Estimates from a network trained on simulations for possibly hypothetical materials (not calculations).

melt-quenched amorphous indium zirconium oxynitride (In0.93Zr0.07O0.866N0.446) | ML-r2SCAN+rVV10 (remark: a learned potential made the glass) | E-modulus 108 GPa
amorphous Al28Te47S25 | ML-r2SCAN+rVV10 (remark: a learned potential made the glass) | density 4.31 g cm⁻³
interface between Zr3Si and HfO2 | ML-DFT-r2SCAN (remark: a learned potential made the glass) | ideal work of separation with unrelaxed surfaces 3.29 J/m^2
Im-3m Ta(111) on P21/m HfSe3(001) | ML-r2SCAN+rVV10 with HSE06 band edges (remark: this method failed a lab check) | electron injection barrier -0.04 eV